Estimates for ideal, clean interfaces

[surrogate r2SCAN+rVV10] K₂SnCl₆(100) [Fm3̄m]/Ag₂SeO₄(001) [Fddd] junction: work of separation = 0.42 J/m²
[surrogate r2SCAN+rVV10] LaGaO₃(110) [Pnma]/Mg₂PN₃(100) [Cmc2₁] junction: work of separation = 1.7 J/m²
[surrogate r2SCAN+rVV10] SrNbO₃(100) [Pnma]/CoGe₂(201) [Cmce] junction: work of separation = 2.22 J/m²
[surrogate r2SCAN+rVV10] TiSe(101̄0) [P6₃/mmc]/HfW₂(100) [Fd3̄m] junction: work of separation = 2.82 J/m²
[surrogate r2SCAN+rVV10] Hf₂Si(101) [I4/mcm]/LaRh(010) [Cmcm] junction: work of separation = 2.35 J/m²
[surrogate r2SCAN+rVV10] CoGa₃(100) [P4₂/mnm]/TiRe(100) [Pm3̄m] junction: work of separation = 4.28 J/m²
[surrogate r2SCAN+rVV10] Ta₅B₆(010) [Cmmm]/Hf₃AlN(001) [Cmcm] junction: work of separation = 4.5 J/m²
[surrogate r2SCAN+rVV10] TiB₂(101̄2) [P6/mmm]/YNiSb(110) [F4̄3m] junction (remark: this method failed a lab check: work of separation): work of separation = 3.08 J/m²
[surrogate r2SCAN+rVV10] InSe(0001) [R3m]/Ca₃GeO(110) [Imma] junction: work of separation = 0.72 J/m²
[surrogate r2SCAN+rVV10] TaIr₃(111) [Pm3̄m]/HfC(100) [Fm3̄m] junction: work of separation = 3.24 J/m²
[surrogate r2SCAN+rVV10] SrMg(100) [Pm3̄m]/SrCuAs(101̄0) [P6₃/mmc] junction (remark: this method failed a lab check: work of separation): work of separation = 1.37 J/m²
[surrogate r2SCAN+rVV10] SrCN₂(011̄2) [R3̄m]/ScAuSn(110) [F4̄3m] junction: work of separation = 0.98 J/m²
[surrogate r2SCAN+rVV10] Ge(110) [Fd3̄m]/InN(112̄0) [P6₃mc] junction: work of separation = 1.8 J/m²
[surrogate r2SCAN+rVV10] NbAs(001) [I4₁md]/V₃B₂(110) [P4/mbm] junction: work of separation = 4.71 J/m²
[surrogate r2SCAN+rVV10] PtP₂(110) [Pa3̄]/PtAs₂(110) [Pa3̄] junction: work of separation = 3.83 J/m²
[surrogate r2SCAN+rVV10] NaCl(100) [Fm3̄m]/Na₂S(110) [Fm3̄m] junction: work of separation = 0.3 J/m²
[surrogate r2SCAN+rVV10] Li₃TaO₄(001) [C2/c]/ThCl₄(001) [I4₁/amd] junction: work of separation = 0.7 J/m²
[surrogate r2SCAN+rVV10] Cr₃C₂(001) [Pnma]/TiGe₂(111) [Fddd] junction: work of separation = 3.31 J/m²
[surrogate r2SCAN+rVV10] Ta₂Se₃(101̄) [P2₁/m]/Ti(101̄1) [P6₃/mmc] junction: work of separation = 2.46 J/m²
[surrogate r2SCAN+rVV10] BaNb₄O₆(001) [P4/mmm]/CaMg₂N₂(0001) [P3̄m1] junction (remark: this method failed a lab check: work of separation): work of separation = 1.68 J/m²
[surrogate r2SCAN+rVV10] Pm-3m CsHgF3(100) on P212121 Ag2GeO3(001): work of separation = 1.19 J/m²
[surrogate r2SCAN+rVV10] LiPb(101̄1) [R3̄m]/MgAl₂O₄(100) [Fd3̄m] junction (remark: this method failed a lab check: work of separation): work of separation = 1.76 J/m²
[surrogate r2SCAN+rVV10] R-3m BaSiF6(11-20) on P3121 Te(10-10): work of separation = 0.19 J/m²
[surrogate r2SCAN+rVV10] Ti₂AlN(0001) [P6₃/mmc]/ZrTe(112̄0) [P6̄m2] junction: work of separation = 2.95 J/m²